Surrogate-model predictions

Calculations on the Na_Hf-Te_O pair in o-HfO2 [Pca21] with surrogate HSE06 (remark: shallow levels aren't counted) yield a transition level for -1/-3 relative to the VBM of 2.77 eV.
Calculations on Ag on Al's site next to Zn on Al's site in wurtzite AlN with ML-HSE06 (remark: shallow levels aren't counted) yield a transition level above valence band (+1/0) of 0.31 eV.
With ML-HSE06, we obtain for a nearest-neighbor pair of Zn on the Sr site and S substituting for O in tetragonal SrTiO3 (remark: shallow levels aren't counted) a E(+4/+2) − E_VBM of 1.42 eV.
Calculations on one S atom in place of a host C atom and Hf at a site normally held by C side by side in 3C-SiC [F-43m] with ML-predicted HSE06 (remark: shallow levels aren't counted) yield a +2/+1 charge-state transition energy above the VBM of 2.16 eV.
With ML-predicted HSE06, we obtain for the first-neighbour pair formed by Cr at a site normally held by Si and Sb at a site normally held by Si in zinc-blende SiGe (an ordered alloy) (remark: shallow levels aren't counted) a thermodynamic +1/0 level above the valence band of 0.66 eV.
Calculations on a N atom at an interstitial site beside B in place of one C atom in diamond with ML-predicted HSE06 (remark: shallow levels aren't counted) yield a 0/-1 charge-state transition energy above the VBM of 3.06 eV.
With ML-estimated HSE06, we obtain for a complex of Li occupying one B site and Ga occupying one B site at nearest-neighbour separation in h-BN [P63/mmc] (remark: shallow levels aren't counted) a -1/-2 thermodynamic level (from VBM) of 2.91 eV.
Calculations on the Hf_Zn-H_i pair in wurtzite ZnO with ML-estimated HSE06 (remark: shallow levels aren't counted) yield a +3/+1 level, VBM-referenced of 2.28 eV.
Calculations on Ge on Zr's site next to Ta on Si's site in zircon, ZrSiO4 with estimated HSE06 (remark: shallow levels aren't counted) yield a E(-1/-2) − E_VBM of 5.81 eV.
With surrogate HSE06, we obtain for scandium on the beryllium site paired with a Co_i interstitial in wurtzite BeO [P63mc] (remark: shallow levels aren't counted) a thermodynamic +1/0 level above the valence band of 6.29 eV.
Calculations on the Ga_O-Re_In complex in bixbyite In2O3 with ML-predicted HSE06 (remark: shallow levels aren't counted) yield a (+2/+1) level measured from the valence band maximum of 2.18 eV.
Calculations on a nearest-neighbor pair of an extra, interstitial N atom and a Co_i interstitial in bulk 2H-MoS2 with surrogate HSE06 (remark: shallow levels aren't counted) yield a +2/+1 level relative to the VBM of 0.11 eV.